Task: estimate the ML-r²SCAN result for Zr2CuN (zirconium copper nitride) (P63/mmc).
Answer: predicted band-gap energy 0.00 eV